Estimated by a model fitted to DFT

estimated r2SCAN+rVV10 run on Rh(111) on Ga-ended Ti2GaC(0001) (211 MAX structure) (remark: this method has passed no lab check, and failed one on pairs that react) finished: work of separation W_sep = 4.48 J m⁻²
estimated r2SCAN+rVV10 run on face-centered cubic Ag(111)/antifluorite Na2O(111) stack (remark: this method failed a lab check: work of separation) finished: work of separation W_sep = 0.53 J m⁻²
estimated r2SCAN+rVV10 run on cubic MgSe(100)/tetragonal BaMoO4(112) stack finished: work of separation W_sep = 0.72 J m⁻²
estimated r2SCAN+rVV10 run on Ce(111) on CaWO4(112) (scheelite structure) (remark: this method failed a lab check: a work of adhesion's change between two substrates) finished: work of separation W_sep = 1.4 J m⁻²
estimated r2SCAN+rVV10 run on hexagonal Mg(0001)/hexagonal Sr(10-10) stack finished: work of separation W_sep = 1.04 J m⁻²
estimated r2SCAN+rVV10 run on ZrSi(210)–Ir(111) interface (remark: this method has passed no lab check, and failed one on pairs that react) finished: work of separation W_sep = 4.27 J m⁻²
estimated r2SCAN+rVV10 run on Fe(110) on RhSi(001) (FeSi structure) (remark: this method has passed no lab check, and failed one on pairs that react) finished: work of separation W_sep = 3.73 J m⁻²
estimated r2SCAN+rVV10 run on cubic NbN(100)/cubic LuRh2(110) stack finished: work of separation W_sep = 2.92 J m⁻²
estimated r2SCAN+rVV10 run on orthorhombic CrB(010)/tetragonal CuAl2(101) stack finished: work of separation W_sep = 4.06 J m⁻²
estimated r2SCAN+rVV10 run on Pm-3m RuAl(111) on R-3m PdCoO2(01-15) finished: work of separation W_sep = 3.7 J m⁻²
estimated r2SCAN+rVV10 run on Fd-3m HfW2(111) on P63/mmc Mg(0001) finished: work of separation W_sep = 3.65 J m⁻²
estimated r2SCAN+rVV10 run on cubic BaF2(110)/orthorhombic SiSe2(010) stack finished: work of separation W_sep = 0.18 J m⁻²
estimated r2SCAN+rVV10 run on Pnma Ru2Si(010) on P-62m TaN(11-20) finished: work of separation W_sep = 2.99 J m⁻²
estimated r2SCAN+rVV10 run on L12 Ni3Si(111)/orthorhombic YGe(010) stack finished: work of separation W_sep = 3.04 J m⁻²
estimated r2SCAN+rVV10 run on Sr(001) on Si3N4(10−10) (β-silicon nitride structure) (remark: this method failed its lab check) finished: work of separation W_sep = 1.38 J m⁻²
estimated r2SCAN+rVV10 run on α-Ti3AlC2(0001)/tetragonal NdOBr(001) stack (remark: this method failed a lab check: work of separation) finished: work of separation W_sep = 0.91 J m⁻²
estimated r2SCAN+rVV10 run on hexagonal Hf3Al3C5(0001)/cubic RbH(110) stack (remark: this method failed a lab check: work of separation) finished: work of separation W_sep = 0.96 J m⁻²
estimated r2SCAN+rVV10 run on monoclinic CuAl(001)/tetragonal SrMoO4(001) stack (remark: this method failed a lab check: work of separation) finished: work of separation W_sep = 1.07 J m⁻²
estimated r2SCAN+rVV10 run on Mg(0001) on B-ended MoB2(0001) (rhombohedral MoB2 structure) (remark: this method has passed no lab check, and failed one on pairs that react) finished: work of separation W_sep = 2.89 J m⁻²
estimated r2SCAN+rVV10 run on hexagonal Sc5Si3(0001)/trigonal La2O3(0001) stack (remark: this method failed a lab check: work of separation) finished: work of separation W_sep = 1.51 J m⁻²
estimated r2SCAN+rVV10 run on R-3m PtTe(0001) on P6/mmm NbAu2(11-20) finished: work of separation W_sep = 1.68 J m⁻²
estimated r2SCAN+rVV10 run on cubic NbC(100)/cubic YZn(100) stack finished: work of separation W_sep = 2.64 J m⁻²
estimated r2SCAN+rVV10 run on trigonal BaSb2O6(10-12)/cubic RbI(110) stack finished: work of separation W_sep = 0.51 J m⁻²
estimated r2SCAN+rVV10 run on orthorhombic Ru5Si3(110)/A15 Cr3Si(110) stack finished: work of separation W_sep = 5.8 J m⁻²
estimated r2SCAN+rVV10 run on fcc Cu(110)/orthorhombic perovskite YScO3(110) stack (remark: this method failed a lab check: work of separation) finished: work of separation W_sep = 1.18 J m⁻²
estimated r2SCAN+rVV10 run on Si-ended La2SiO5(010)–TiAl(101) interface (remark: this method failed a lab check: a work of adhesion's change between two substrates) finished: work of separation W_sep = 1.19 J m⁻²
estimated r2SCAN+rVV10 run on CuAu-I-type MnPt(001)/trigonal AgScSe2(10-10) stack (remark: this method failed a lab check: work of separation) finished: work of separation W_sep = 1.98 J m⁻²
estimated r2SCAN+rVV10 run on Ta2C(0001)–Pd(001) interface (remark: this method has passed no lab check, and failed one on pairs that react) finished: work of separation W_sep = 5.87 J m⁻²
estimated r2SCAN+rVV10 run on I-4 Zr3Te(100) on P4/nmm CaHBr(001) (remark: this method failed a lab check: work of separation) finished: work of separation W_sep = 0.49 J m⁻²
estimated r2SCAN+rVV10 run on orthorhombic Cu3Ge(100)/monoclinic BiO2(100) stack (remark: this method failed a lab check: work of separation) finished: work of separation W_sep = 0.72 J m⁻²
estimated r2SCAN+rVV10 run on orthorhombic Mo2C(111)/cubic TiC(100) stack finished: work of separation W_sep = 3.68 J m⁻²
estimated r2SCAN+rVV10 run on W-ended WC(0001)–Al(001) interface (remark: this method has passed no lab check, and failed one on pairs that react) finished: work of separation W_sep = 4.21 J m⁻²